Estimates for ideal, clean interfaces

Formula & Theory & Remark & Work of separation [J/m²] \\
\hline
P4/mmm NbIr(110) on Pnma Ir2Si(001) & ML-r²SCAN+rVV10 & - & 5.1 \\
AlGaAs2(100) [zincblende (110)] with a CdTe(110) overlayer & ML-r²SCAN+rVV10 & - & 0.5 \\
Ti3Ge(110) with a PdHg(101) overlayer & ML-r²SCAN+rVV10 & - & 2.6 \\
Ta3B2(110) with a CaTi2O4(001) overlayer & ML-r²SCAN+rVV10 & - & 2.6 \\
V(110)/YSi(111) & ML-r²SCAN+rVV10 & this method has passed no lab check, and failed one on pairs that react & 3 \\
P63mc CdBr2(0001) [4H polytype] on I4/mmm Ba2ZrO4(001) & ML-r²SCAN+rVV10 & - & 0.3 \\
InS(010) with a Pt2Si(100) overlayer & ML-r²SCAN+rVV10 & this method failed a lab check: work of separation & 1.5 \\
Nb3Pt(111) with a TaSi2(0001) overlayer & ML-r²SCAN+rVV10 & - & 4.3 \\
Ag2GeS3(100) with a Na2S(110) overlayer & ML-r²SCAN+rVV10 & - & 0.5 \\
LaSn3(110) with a PrH2(110) overlayer & ML-r²SCAN+rVV10 & - & 1.3 \\
Pt(110) with a PtGe2(010) overlayer & ML-r²SCAN+rVV10 & - & 3.5 \\
rhombohedral InSe(0001) with a hexagonal CdS(0001)B overlayer & ML-r²SCAN+rVV10 & - & 0.4 \\
BaNiO3(10-10) with a Si2N2O(100) overlayer & ML-r²SCAN+rVV10 & - & 2.1 \\
In4Se3(010) with an YSe(100) overlayer & ML-r²SCAN+rVV10 & this method failed a lab check: work of separation & 0.6 \\
CuAu(001) with an YAg(110) overlayer & ML-r²SCAN+rVV10 & - & 3.1 \\
Pbcn V2C(110) on P-31m CdAs2O6(10-10) & ML-r²SCAN+rVV10 & this method failed a lab check: work of separation & 4.7 \\
FeAl6(001) with a Nb(110) overlayer & ML-r²SCAN+rVV10 & - & 3.8 \\
P42/mnm SnO2(100) on Pnma BaBr2(100) & ML-r²SCAN+rVV10 & - & 0.9 \\
Zn2PN3(100) with a rhombohedral MoS2(0001) overlayer & ML-r²SCAN+rVV10 & - & 0.4 \\
cubic ZnS(110) with a HoTl(100) overlayer & ML-r²SCAN+rVV10 & this method failed a lab check: work of separation & 1.9 \\
Tm2O2S(01-11) with a Ge2ON2(110) overlayer & ML-r²SCAN+rVV10 & - & 1.5 \\
TaNi3(001) with a Cu(111) overlayer & ML-r²SCAN+rVV10 & - & 4.1 \\
P3221 SiO2(10-10) on R-3m LiCoO2(0001) & ML-r²SCAN+rVV10 & - & 1.4 \\
ZnGa2S4(100) with a Ta2Te3(20-1) overlayer & ML-r²SCAN+rVV10 & this method failed a lab check: work of separation & 0.2 \\
KO(110) with a TaIr3(100) overlayer & ML-r²SCAN+rVV10 & this method failed a lab check: work of separation & 1.4 \\
I4/mmm MoSi2(001) on P-3m1 SrMg2Sb2(10-11) & ML-r²SCAN+rVV10 & this method failed a lab check: work of separation & 1 \\
YMg(110) with a Ho(10-10) overlayer & ML-r²SCAN+rVV10 & - & 2 \\
Tl(0001)/BaO-terminated BaZrO3(001) & ML-r²SCAN+rVV10 & this method failed a lab check: a work of adhesion's change between two substrates & 0.6 \\
Ga(111) with an Ag2F(10-10) overlayer & ML-r²SCAN+rVV10 & - & 1.7 \\
TiRu(110) with a TaGe2(0001) overlayer & ML-r²SCAN+rVV10 & - & 4.1 \\
tetragonal ZrO2(100) with a Ni(110) overlayer & ML-r²SCAN+rVV10 & this method failed a lab check: work of separation & 1.7 \\
SnO2(100) with a LaBi(100) overlayer & ML-r²SCAN+rVV10 & this method failed a lab check: work of separation & 1.5 \\